According to ML-HSE06 + spin-orbit coupling, the GaP0.3125As0.6875/Hg0.6875Cd0.1875Mg0.125S0.875Se0.125 heterojunction, (001) orientation, at the in-plane lattice constant of GaAs (remark: this method failed a lab check) has an electron barrier from the first layer into the second of -1.23 eV.

At the ML-r2SCAN with HSE06 band edges level, V_K in KCa(N3)3·H2O (#2) (remark: further charges may be stable) shows a transition level above valence band (0/-1) of 1.51 eV.

At the ML-r2SCAN meta-GGA level, Al2Zr5SiN (#123) shows a bulk modulus of 133 GPa.

According to ML-r2SCAN meta-GGA, Ba in Cu at 850 K has a free energy of segregation to grain boundaries of -2.26 eV.

At the ML-r2SCAN meta-GGA level, an amorphous SiO2/HfO2 gate stack with 50% Be–50% Pr oxide dipole layer (remark: a learned potential made the glass; this method failed a lab check; the HfO2 is largely crystalline) shows a threshold shift of -0.331 V.

At the ML-r2SCAN with HSE06's shift level, amorphous Sb42Mg31W14Al13 oxide (remark: a learned potential made the glass; this method failed a lab check) shows an estimated Tauc gap of 3.90 eV.

According to ML-r2SCAN+rVV10, non-crystalline Hf0.8Sc0.1Ti0.1O1.95 (remark: a learned potential made the glass) has a formation energy of -3.70 eV/atom.

At the ML-r2SCAN meta-GGA level, Re2CuBa4O12 (#166) shows a shear modulus of 43.7 GPa.